Estimated by a model fitted to DFT

orthorhombic YAlO3(110) covered by hexagonal Sc2O2S(0001) by ML-estimated r2SCAN+rVV10 => work of separation 1.07 J/m^2
A-Nd2O3(0001) covered by cubic Si(100) by ML-estimated r2SCAN+rVV10 => work of separation 1.32 J/m^2
rhombohedral ZrCl2(0001) covered by trigonal SiTe2(10-10) by ML-estimated r2SCAN+rVV10 (remark: this method failed a lab check: work of separation) => work of separation 0.19 J/m^2
FeB-type ZrGe(001) covered by Mn5Si3-type Ti5Si3(10-10) by ML-estimated r2SCAN+rVV10 => work of separation 3.12 J/m^2
NaCl-type GdSb(100) covered by hexagonal WN(10-12) by ML-estimated r2SCAN+rVV10 => work of separation 3.22 J/m^2
orthorhombic OsP2(101) covered by skutterudite IrAs3(100) by ML-estimated r2SCAN+rVV10 => work of separation 2.25 J/m^2
hexagonal MoS2(0001) covered by tetragonal Hf2Si(001) by ML-estimated r2SCAN+rVV10 (remark: this method failed a lab check: work of separation) => work of separation 2.09 J/m^2
orthorhombic YCuS2(100) covered by trigonal CaZn2As2(10-11) by ML-estimated r2SCAN+rVV10 => work of separation 0.56 J/m^2
Fm-3m Pt(110) on P63/mmc Nb2GaC(0001) by ML-estimated r2SCAN+rVV10 => work of separation 6.06 J/m^2
rhombohedral SrCN2(11-20) covered by L12 NbRh3(100) by ML-estimated r2SCAN+rVV10 (remark: this method failed a lab check: work of separation) => work of separation 1.17 J/m^2
trigonal CaI2(0001) covered by tetragonal NbPd3(001) by ML-estimated r2SCAN+rVV10 (remark: this method failed a lab check: work of separation) => work of separation 0.58 J/m^2
Al(001) on N-ended Ta2N(11−21) (ε-Fe2N structure) by ML-estimated r2SCAN+rVV10 (remark: this method has passed no lab check, and failed one on pairs that react) => work of separation 2.04 J/m^2
Fm-3m MgO(100) on I-42m Cu2CdSiTe4(001) by ML-estimated r2SCAN+rVV10 => work of separation 0.52 J/m^2
orthorhombic ZrTe5(010) covered by anti-ThCr2Si2-type Gd2BiO2(101) by ML-estimated r2SCAN+rVV10 => work of separation 0.85 J/m^2
trigonal Sb2Te(0001) covered by cubic LuRh2(100) by ML-estimated r2SCAN+rVV10 => work of separation 2.51 J/m^2
Re(0001)/V-terminated V3Si(111) stack by ML-estimated r2SCAN+rVV10 (remark: this method has passed no lab check, and failed one on pairs that react) => work of separation 5.16 J/m^2
hexagonal Sr3GaN3(0001) covered by fcc Cu(100) by ML-estimated r2SCAN+rVV10 (remark: this method failed a lab check: work of separation) => work of separation 1.5 J/m^2
Pt(111)/Li2CO3(001) stack by ML-estimated r2SCAN+rVV10 (remark: this method failed a lab check: a work of adhesion's change between two substrates) => work of separation 0.55 J/m^2
Pb(001)/α-cristobalite-type SiO2(001) stack by ML-estimated r2SCAN+rVV10 (remark: this method failed a lab check: a work of adhesion's change between two substrates) => work of separation 0.8 J/m^2
cubic BaZrO3(100) covered by hexagonal NbN(10-12) by ML-estimated r2SCAN+rVV10 (remark: this method failed a lab check: work of separation) => work of separation 2.48 J/m^2
rhombohedral Ca2AsI(10-14) covered by tetragonal YSi2(001) by ML-estimated r2SCAN+rVV10 (remark: this method failed a lab check: work of separation) => work of separation 0.74 J/m^2
W(110)/LiTaO3(11−20) stack by ML-estimated r2SCAN+rVV10 (remark: this method failed a lab check: a work of adhesion's change between two substrates) => work of separation 2.14 J/m^2
Pca21 HfO2(100) on P2/c InTaO4(010) by ML-estimated r2SCAN+rVV10 => work of separation 2.69 J/m^2
cubic GaN(100) covered by tetragonal Hf2Si(001) by ML-estimated r2SCAN+rVV10 (remark: this method failed a lab check: work of separation) => work of separation 5.62 J/m^2
cubic YN(100) covered by cubic ZrRu(100) by ML-estimated r2SCAN+rVV10 (remark: this method failed a lab check: work of separation) => work of separation 2.29 J/m^2
monoclinic Bi2In4S9(001) covered by orthorhombic Sb2S3(100) by ML-estimated r2SCAN+rVV10 => work of separation 0.5 J/m^2
orthorhombic GeS(001) covered by orthorhombic Pd7Se4(010) by ML-estimated r2SCAN+rVV10 (remark: this method failed a lab check: work of separation) => work of separation 1.13 J/m^2
P4/mmm MnIr(110) on P-4m2 HgCdTe2(100) [zincblende (110)] by ML-estimated r2SCAN+rVV10 (remark: this method failed a lab check: work of separation) => work of separation 1.91 J/m^2
Cmce P(010) on P-4m2 HgCdTe2(112) [zincblende (110)] by ML-estimated r2SCAN+rVV10 => work of separation 0.23 J/m^2
Pnma PtSi(011) on Pm-3m ThRh3(100) by ML-estimated r2SCAN+rVV10 => work of separation 4.64 J/m^2
cubic ScSe(100) covered by tetragonal Pt2Si(100) by ML-estimated r2SCAN+rVV10 => work of separation 2.09 J/m^2
Fm-3m Th(100) on Pm-3m AuZn(100) by ML-estimated r2SCAN+rVV10 => work of separation 3.12 J/m^2